Machine-learning estimates, not calculations

{"compound": "monoclinic hafnium oxide", "space_group": "P21/c", "system": "titanium dopant on a hafnium site paired with a tungsten dopant on a hafnium site", "method": "ML-predicted HSE06", "remark": "shallow levels aren't counted", "transition level above valence band (-1/-2) [eV]": 5.08}
{"compound": "4H-silicon carbide", "system": "phosphorus dopant on a silicon site paired with a copper interstitial", "method": "ML-estimated HSE06", "binding energy (positive if they attract) (P_Si(+1) + Cu_i(0) → P_Si–Cu_i(+1)) [eV]": 0.28}